Machine-learning estimates, not calculations

| compound | space group | case | method | result |
|---|---|---|---|---|
| wurtzite GaN | P63mc | nearest-neighbour pair of Sr on the Ga sublattice and the Y_Ga substitutional defect | estimated HSE06 | binding energy, neutral complex from neutral partners 0.01 eV |
| 4H-SiC | P63mc | Be on Si's site next to Se on C's site | estimated HSE06 | binding energy (positive if they attract) (between neutral defects) 6.91 eV |